Learned estimates of DFT results.

When CeTh2S3 (No. 164) is calculated with ML-DFT (r2SCAN), the estimated band gap Eg is 0.00 eV.